Machine-learning estimates, not calculations

Calculations on R-3m MoB2(01-12) on Pm-3n Nb3Ge(110) with estimated r2SCAN+rVV10 yield an interfacial work of separation of 4.69 J m⁻². Calculations on a HoTl(111)/V6C5(0001) stack with estimated r2SCAN+rVV10 yield an interfacial work of separation of 3.54 J m⁻². Calculations on a Be(10-10)/PdGe(011) stack with estimated r2SCAN+rVV10 yield an interfacial work of separation of 2.31 J m⁻². With estimated r2SCAN+rVV10, we obtain for a Ti2GaN(0001)/YScO3(001) stack (remark: this method failed a lab check: work of separation) an interfacial work of separation of 2.72 J m⁻².